Surrogate-model predictions

We ran surrogate HSE06 on tellurium at the oxygen position paired with nitrogen at the oxygen position in cubic indium(III) oxide and found that its binding energy for (N_{O}-Te_{O})^••• formed from N_{O}^••• + Te_{O}^× (positive means attraction) is 0.89 eV.